- amorphous As53S47: ML-r2SCAN+rVV10 (remark: a learned potential made the glass) ρ 3.44 g/cm^3
- amorphous Te63Mg26Si11 oxide: ML-r2SCAN+rVV10 (remark: a learned potential made the glass) ρ 4.83 g/cm^3
- amorphous In2O3-ZnO-SnO2-Nb2O5 (molar ratio 58.5:21.1:16.3:4.1): ML-r2SCAN+rVV10 (remark: a learned potential made the glass) ρ 6.65 g/cm^3
- amorphous Si53As29Se18: ML-r2SCAN+rVV10 (remark: a learned potential made the glass) ρ 3.53 g/cm^3
- amorphous S43In23Te23Se11: ML-r2SCAN+rVV10 (remark: a learned potential made the glass) ρ 4.72 g/cm^3
- amorphous B64P36: ML-r²SCAN (remark: a learned potential made the glass) ρ 4.19 g/cm^3
- amorphous Ag3Te71Ge26: ML-r2SCAN+rVV10 (remark: a learned potential made the glass) ρ 5.59 g/cm^3
- amorphous Si55Ga31W14 oxide: ML-r2SCAN+rVV10 (remark: a learned potential made the glass) ρ 3.44 g/cm^3
- amorphous SiO2-B2O3-Al2O3 (molar ratio 67.5:19.9:12.6): ML-r2SCAN+rVV10 (remark: a learned potential made the glass) ρ 2.18 g/cm^3
- amorphous Hf0.51Sr0.31Lu0.18O1.35N0.17: ML-r2SCAN+rVV10 (remark: a learned potential made the glass) ρ 7.79 g/cm^3
- amorphous SnO2-In2O3-SiO2-HfO2 (molar ratio 64.3:19:11.9:4.8): ML-r2SCAN+rVV10 (remark: a learned potential made the glass) ρ 6.40 g/cm^3
- amorphous Si5Ge88Te7: ML-r2SCAN+rVV10 (remark: a learned potential made the glass) ρ 5.23 g/cm^3
- amorphous La39Ti22Ni39: ML-r²SCAN (remark: a learned potential made the glass) ρ 6.62 g/cm^3
- amorphous Ge39Se46S15: ML-r2SCAN+rVV10 (remark: a learned potential made the glass) ρ 4.11 g/cm^3
- amorphous Sn27Te48Se25: ML-r2SCAN+rVV10 (remark: a learned potential made the glass) ρ 5.62 g/cm^3
- amorphous Te59Se25As16: ML-r2SCAN+rVV10 (remark: a learned potential made the glass) ρ 5.30 g/cm^3
- amorphous Y0.43Si0.4B0.17O0.71N0.66: ML-r2SCAN+rVV10 (remark: a learned potential made the glass) ρ 3.94 g/cm^3
- amorphous Ba69Ca31: ML-r²SCAN (remark: a learned potential made the glass) ρ 3.88 g/cm^3
- amorphous Sb58Se30Te12: ML-r2SCAN+rVV10 (remark: a learned potential made the glass) ρ 5.74 g/cm^3
- amorphous Ba0.37Y0.34B0.29O1.06N0.17: ML-r2SCAN+rVV10 (remark: a learned potential made the glass) ρ 4.78 g/cm^3
- amorphous S68Ge17Se15: ML-r2SCAN+rVV10 (remark: a learned potential made the glass) ρ 2.69 g/cm^3
- amorphous Si38Al34Zn16Na12 oxide: ML-r2SCAN+rVV10 (remark: a learned potential made the glass) ρ 2.90 g/cm^3
- amorphous Zr59N36Pd5: ML-r²SCAN (remark: a learned potential made the glass) ρ 6.70 g/cm^3
- amorphous Al52Ge48: ML-r2SCAN+rVV10 (remark: a learned potential made the glass) ρ 4.39 g/cm^3